| compound | method | interface energy [J/m^2] |
|---|---|---|
| ZnO (101̄0) covered by Ni | ML-r²SCAN | 1.9 |